As₂CaO₆ in No. 162, point defect N_{O} by ML-HSE06 (remark: further charges may be stable) -> acceptor ionization energy (0/1-) 3.14 eV
BaGe₄O₉ (barium tetragermanate) in No. 150, point defect Sb_{Ge} by ML-HSE06 (remark: further charges may be stable) -> acceptor ionization energy (0/1-) 4.20 eV
Mg2Si2Sb3P in C2, Nb on Si's site by ML-HSE06 (remark: further charges may be stable) -> acceptor ionization energy (0/1-) 1.16 eV
La₃₆MoO₇₂W₅ in No. 2, point defect V_{O} by ML-DD-RSH-CAM (remark: further charges may be stable) -> acceptor ionization energy (0/1-) 4.74 eV
ordered MgSn₀.₅Si₀.₅P₂ in No. 82, point defect Ta_{P} by ML-HSE06 (remark: further charges may be stable) -> acceptor ionization energy (0/1-) 1.74 eV
Li₅O₅Ta in No. 12, point defect Fe_{Li} by ML-HSE06 (remark: further charges may be stable) -> acceptor ionization energy (0/1-) 4.97 eV
BiCs₂Sb in No. 19, point defect Sb_{Bi} by ML-DD-RSH-CAM (remark: further charges may be stable) -> acceptor ionization energy (0/1-) 1.22 eV
Mg₃TeO₆ (magnesium orthotellurate) in No. 148, point defect Co_{Mg} by ML-r²SCAN with HSE06 band edges (remark: further charges may be stable) -> acceptor ionization energy (0/1-) 4.92 eV
AlAsSZn in No. 160, point defect S_{Zn} by ML-HSE06 (remark: further charges may be stable) -> acceptor ionization energy (0/1-) 1.17 eV
OSiSr₃ in No. 62, point defect N_{O} by ML-r²SCAN+rVV10 with HSE06 band edges (remark: further charges may be stable) -> acceptor ionization energy (0/1-) 0.01 eV
MgSnN₂ (magnesium tin nitride) in No. 156, point defect C_{N} by ML-HSE06 (remark: further charges may be stable) -> acceptor ionization energy (0/1-) 1.19 eV
GaBF6 in R-3, interstitial H by ML-DD-RSH-CAM (remark: further charges may be stable) -> acceptor ionization energy (0/1-) 9.34 eV
H₇Rb₃W in No. 42, point defect Sn_{Rb} by ML-HSE06 (remark: further charges may be stable) -> acceptor ionization energy (0/1-) 2.35 eV
GeInNbO₆ in No. 102, point defect Ge_{In} by ML-DD-RSH-CAM (remark: further charges may be stable) -> acceptor ionization energy (0/1-) 4.50 eV
O₈TiZn₆ in No. 225, point defect Li_{Zn} by ML-HSE06 (remark: further charges may be stable) -> acceptor ionization energy (0/1-) 0.19 eV
Sr(OH)Br in Pnma, H vacancy by ML-DD-RSH-CAM (remark: further charges may be stable) -> acceptor ionization energy (0/1-) 3.22 eV
Y2O3 in P-3m1, F on O's site by ML-r²SCAN with HSE06 band edges (remark: further charges may be stable) -> acceptor ionization energy (0/1-) 5.52 eV
ordered Ba₀.₅Ca₀.₅S in No. 59, point defect V_{S} by ML-r²SCAN+rVV10 with HSE06 band edges (remark: further charges may be stable) -> acceptor ionization energy (0/1-) 3.40 eV
CsLaO₄Si in No. 11, point defect Laᵢ by ML-HSE06 (remark: further charges may be stable) -> acceptor ionization energy (0/1-) 5.74 eV
AgGaSeTe in No. 9, point defect V_{Ag} by ML-DD-RSH-CAM (remark: further charges may be stable) -> acceptor ionization energy (0/1-) 0.00 eV
K₂SeBr₆ (potassium hexabromoselenate) in No. 128, point defect S_{Br} by ML-r²SCAN+rVV10 with HSE06 band edges (remark: further charges may be stable) -> acceptor ionization energy (0/1-) 1.22 eV
ordered Cu₃Ta₀.₅Nb₀.₅Se₄ in No. 216, point defect Ni_{Nb} by ML-HSE06 (remark: further charges may be stable) -> acceptor ionization energy (0/1-) 0.92 eV
ordered ZnGeAs₁.₅P₀.₅ in No. 5, point defect S_{P} by ML-HSE06 (remark: further charges may be stable) -> acceptor ionization energy (0/1-) 1.17 eV
MgZrNiSn2Se8 in Fddd, Zr vacancy by ML-HSE06 (remark: further charges may be stable) -> acceptor ionization energy (0/1-) 0.64 eV
MgMoO₄ (magnesium molybdate) in No. 13, point defect Au_{Mo} by ML-HSE06 (remark: further charges may be stable) -> acceptor ionization energy (0/1-) 1.75 eV
ordered Al₂CSe₀.₅S₀.₅ in No. 82, point defect Sn_{Al} by ML-DD-RSH-CAM (remark: further charges may be stable) -> acceptor ionization energy (0/1-) 2.63 eV
Sr3Ga2P4 in C2/c, O on P's site by ML-HSE06 (remark: further charges may be stable) -> acceptor ionization energy (0/1-) 1.12 eV
AgInS2 in I-42d, In on S's site by ML-HSE06 (remark: further charges may be stable) -> acceptor ionization energy (0/1-) 1.57 eV
Sb₂(SO₄)₃ (antimony sulfate) in No. 14, point defect Zr_{Sb} by ML-HSE06 (remark: further charges may be stable) -> acceptor ionization energy (0/1-) 4.79 eV
B₁₅BiSe₁₆ in No. 8, point defect Ge_{Se} by ML-DD-RSH-CAM (remark: further charges may be stable) -> acceptor ionization energy (0/1-) 0.89 eV
AgGaGeS4 in I-4, P on S's site by ML-r²SCAN with HSE06 band edges (remark: further charges may be stable) -> acceptor ionization energy (0/1-) 1.51 eV
ordered AgGaTe₀.₅Se₁.₅ in No. 5, point defect Al_{Ga} by ML-DD-RSH-CAM (remark: further charges may be stable) -> acceptor ionization energy (0/1-) 1.91 eV